Estimated by a model fitted to DFT

a TiSb2(110) (I4/mcm)/V3Si(111) (Pm-3n) stack was studied in ML-r2SCAN+rVV10, where its work per unit area to separate the interface into two free surfaces equals 3.1 J m-2.
Within ML-r2SCAN+rVV10, an Ir(111) (Fm-3m)/Al2O3(0001) (R-3c) stack (remark: this method failed a lab check: work of separation) is found to have a work per unit area to separate the interface into two free surfaces of 1.8 J m-2.
Within ML-r2SCAN+rVV10, a NiGe(101) (Pnma)/TiN(100) (Fm-3m) stack is found to have a work per unit area to separate the interface into two free surfaces of 2 J m-2.
I4/mcm Hf2Ge(101) on P42/n Nb3Si(100) was studied in ML-r2SCAN+rVV10, where its work per unit area to separate the interface into two free surfaces equals 3.4 J m-2.
the rutile-structured TiO2(110)/Ni(111) interface was studied in ML-r2SCAN+rVV10 (remark: this method failed a lab check: a work of adhesion's change between two substrates), where its reversible work per unit area to separate the interface into two free surfaces equals 1.5 J m-2.
P63/mmc Zr(0001) on R-3m RbSmO2(0001) was studied in ML-r2SCAN+rVV10 (remark: this method failed a lab check: work of separation), where its work per unit area to separate the interface into two free surfaces equals 0.4 J m-2.
Fm-3m Li2O(111) on Pnma LaFeO3(110) was studied in ML-r2SCAN+rVV10, where its work per unit area to separate the interface into two free surfaces equals 0.9 J m-2.
Imma Ca3GeO(121) on P63mc BeO(10-10) was studied in ML-r2SCAN+rVV10, where its work per unit area to separate the interface into two free surfaces equals 0.8 J m-2.
Within ML-r2SCAN+rVV10, Fm-3m Co2FeAl(111) on R3m InSe(0001) (remark: this method failed a lab check: work of separation) is found to have a work per unit area to separate the interface into two free surfaces of 1.5 J m-2.
a ZnIn2Te4(100) (I-4)/PrOI(001) (P4/nmm) stack was studied in ML-r2SCAN+rVV10, where its work per unit area to separate the interface into two free surfaces equals 0.1 J m-2.
Zn(0001) on Ta-ended Ta2N(0001) (ε-Fe2N structure) was studied in ML-r2SCAN+rVV10 (remark: this method has passed no lab check, and failed one on pairs that react), where its reversible work per unit area to separate the interface into two free surfaces equals 3.4 J m-2.
P6/mmm YB2(10-10) on P21/c La2SiO5(10-1) was studied in ML-r2SCAN+rVV10 (remark: this method failed a lab check: work of separation), where its work per unit area to separate the interface into two free surfaces equals 2 J m-2.
Within ML-r2SCAN+rVV10, R-3m SnSb2Te4(0001) on Fm-3m CeO2(110) is found to have a work per unit area to separate the interface into two free surfaces of 0.4 J m-2.
a Nb5Ge3(101) (I4/mcm)/Ti5Te4(100) (I4/m) stack was studied in ML-r2SCAN+rVV10, where its work per unit area to separate the interface into two free surfaces equals 1.6 J m-2.
Within ML-r2SCAN+rVV10, a TiO2(101) (I41/amd)/SnWO4(010) (Pnna) stack is found to have a work per unit area to separate the interface into two free surfaces of 0.4 J m-2.
Within ML-r2SCAN+rVV10, Im-3m Ta(100) on I4/mmm Ba2ZnN2(001) (remark: this method failed a lab check: work of separation) is found to have a work per unit area to separate the interface into two free surfaces of 2 J m-2.